Estimates from a network trained on simulations (not calculations):

[ML-DFT (r2SCAN)] Ni2 Sb1 Y1 in P63/mmc, No. 194: ΔEf = -0.6 eV/atom